Approximate values: calculated results with some random noise added.

For the Ge/Si0.25Ge0.75(001) heterojunction with an interfacial Ge or Si atom replaced by B (1.59 x 10^14 cm^-2) (remark: the alloy is an ordered stand-in), the E(impurity at interface) − E(impurity in bulk Ge) expected from approximate r²SCAN is 0.03 eV.
We report the approximate r²SCAN+rVV10 ideal work of separation for Pm-3m ThTe(110) on Pnma LaYO3(110) (remark: this method failed a lab check: work of separation) as 1.65 J/m².
Q: What is the approximate r²SCAN minimum energy found with respect to the nearest pair for charge -2 and defect–defect distance 4.94 Å for a nearest-neighbor Al_{Zr}–N_{O} pair in monoclinic zirconium oxide (No. 14)? A: about -0.3 eV.
Q: What is the approximate r²SCAN max. ETS over solute jumps for vacancy-assisted diffusion of substitutional Sn on Ca sites in fluorite-type calcium fluoride (No. 225, q = 0)? A: 1.10 eV.
The predicted energy at the Si site in bulk Si0.5Ge0.5 relative to the main interface site for substitutional Ga on Ge or Si sites at the Si0.5Ge0.5/Ge(001) interface (1.55 x 10^14 cm^-2) (remark: the alloy is an ordered stand-in), using approximate HSE06, is 0.3 eV.
